Provenance: each value below was estimated by a machine-learned model emulating the named method, and none was calculated or measured. Some random noise has been added.

The ML-predicted HSE06 binding energy (positive if they attract) (between neutral defects) for a C–Cr defect pair (C_{Ge}–Cr_{Si}) in zincblende SiGe (an ordered alloy) is 1.0 eV.
For the complex formed by N in an interstitial position and a Zr-for-Si substitution in zinc-blende Si0.5Ge0.5 (F-43m, no. 216, an ordered alloy), we find the ML-predicted HSE06 binding energy (positive if they attract) (between neutral defects) to be 1.7 eV.
Modelling the H_i defect bound to a monovacancy with one Sb substituted in its first shell in elemental silicon-I with ML-predicted HSE06, one finds that the capture energy (drop in energy on adding one neutral interstitial to the neutral cluster) is 2.38 eV.
Turning to Hf on Ge's site next to interstitial Zr in zinc-blende SiGe (F-43m, an ordered alloy), the ML-predicted HSE06 pair binding energy for neutral defects (positive = bound) amounts to 1.7 eV.
The binding energy (positive if they attract) (between neutral defects) obtained with ML-predicted HSE06 for the calcium–chlorine complex (Ca$_{Ge}$–Cl$_{Ge}$) in diamond-cubic germanium (Fd$\bar{3}$m) is 3.23 eV.
The ML-predicted HSE06 prediction for the incremental binding energy (separate cluster and interstitial minus the combined complex, all neutral) of an interstitial Sc atom held at the dopant-decorated vacancy Te2V in Si is 1.9 eV.
